Surrogate-model predictions

{"compound": "monoclinic HfO2", "space_group": "P21/c", "system": "complex of a Ti-for-Hf substitution and an I-for-O substitution", "method": "ML-predicted HSE06", "remark": "shallow levels aren't counted", "transition level above valence band (+1/0) [eV]": 3.51}